Estimates, from a fitted model

The ML-estimated volume per atom of Rb₅Nb₂I₉Se₄ is 38.9 Å³ (room temperature).
The ML-estimated forbidden gap of Ge₀.₁₉TePb₀.₈₁ is 0.68 eV (room temperature).
The ML-estimated electrical resistivity of MgAl₂B is 12.5 μΩ cm (room temperature).
The ML-estimated room-temperature thermal conductivity of Na₂ZrTeO₆ is 0.0102 W/(cm K) (room temperature).
The ML-estimated volume per atom of Cd₀.₉₂Ca₀.₀₈O (space group #225) is 13.33 Å³ (room temperature).
The ML-estimated volume per atom of AgP₄S₁₂N₁₂Cl is 22.8 Å³ (room temperature).
The ML-estimated lattice parameter a of BaIn₂ (#227) is 5.24 Å (room temperature).
The ML-estimated forbidden gap of Tm₀.₂₅Bi₀.₇₅PO₄ is 3.8 eV (room temperature).
The ML-estimated enthalpy of formation of Mn₂Ir is -0.05 eV/atom (room temperature).
The ML-estimated effective mass of K₆Mn₂Se₅ is 0.453 free electron masses (room temperature).
The ML-estimated forbidden gap of KYP₂S₆ (#4) is 2.6 eV (room temperature).
The ML-estimated volume per atom of Sr₂YCu₄S₈ is 20.1 Å³ (room temperature).
The ML-estimated optical dielectric constant of Ta3RuBr3Cl15 is 4.0 (room temperature).
The ML-estimated forbidden gap of FeGe₃P₃ is 0.66 eV (room temperature).
The ML-estimated static dielectric constant of CuNa₂Ge₂O₆ is 10.7 (room temperature).
The ML-estimated forbidden gap of AgCl₀.₄Br₀.₆ (#225) is 2.6 eV (room temperature).